| Crystal | Functional | Shortest nearest-neighbor distance across the interface [Å] |
|---|---|---|
| Pm-3n V3Si(100)/Pa-3 CoS2(100) interface | ML-r²SCAN+rVV10 | 2.22 |